Task: estimate the ML-HSE06 result for Ca2PbO4 in I4/mmm.
Answer: electronic contribution to the dielectric constant 4.1

Task: estimate the ML-HSE06 with spin–orbit coupling result for the GaSb/In0.8125Ga0.1875P0.5Sb0.5 heterojunction, strained to GaSb (110) (remark: this method failed a lab check).
Answer: band offset VBM(GaSb) − VBM(In0.8125Ga0.1875P0.5Sb0.5) 0.4 eV

Task: estimate the ML-r²SCAN result for MnFeRh2AgSi in P3m1.
Answer: estimated bandgap energy 0.0 eV

Task: estimate the ML-r2SCAN+rVV10 with HSE06 band edges result for cubic PrMg(100) on a tetragonal Tb2O2Te(101) substrate (remark: this method failed a lab check; 4f levels left out).
Answer: electron Schottky barrier 0.0 eV

Task: estimate the ML-r2SCAN+rVV10 with HSE06 band edges result for a Co(0001) coating on SnO(001).
Answer: electron Schottky barrier -0.3 eV

Q: What does ML-r²SCAN give for Ni3Ge in I4/mmm?
A: The bulk elastic modulus is 215 GPa.

Task: estimate the ML-r²SCAN result for TbMgB5O10 in P21/c.
Answer: shear modulus 90 GPa

Q: What does ML-r2SCAN+U and HSE06 give for FrMoF6 in Immm?
A: The static ε_r is 5.6.

Task: estimate the ML-r²SCAN result for a (10-11)-oriented BaSr2I3F15 surface in P63/mmc.
Answer: ionisation energy 6.9 eV

Q: What does ML-HSE06 with spin–orbit coupling give for the Ga0.8125Al0.1875N/In0.0625Al0.3125Ga0.625N heterojunction, strained to AlN (0001) (remark: this method failed a lab check)?
A: The band offset CBM(In0.0625Al0.3125Ga0.625N) − CBM(Al0.1875Ga0.8125N) is -0.1 eV.

Task: estimate the ML-r2SCAN+rVV10 result for a-Al0.83In0.17Ox (remark: a learned potential made the glass).
Answer: mass density ρ_m 3.9 g/cm^3

Task: estimate the ML-r²SCAN result for Gd(SH)3 in P63/m.
Answer: bulk elastic modulus 32 GPa

Task: estimate the ML-r2SCAN+rVV10 result for Ba4Se3Br in I4/mmm.
Answer: estimated bandgap energy 0.0 eV

Task: estimate the ML-r²SCAN result for a neutral O vacancy (VO) in NbO(AsO4) in P4/nmm (μ_O at the O-rich limit).
Answer: E_f 2.2 eV

Q: What does ML-r²SCAN give for a (610)-oriented Na2RhH5 surface in Pnma (from the bulk band edges)?
A: The ionisation energy is 4.9 eV.

Q: What does ML-r²SCAN give for Ti2V2AsPd2 in Pmn21?
A: The bulk resistivity at room temperature is 127 μΩ·cm.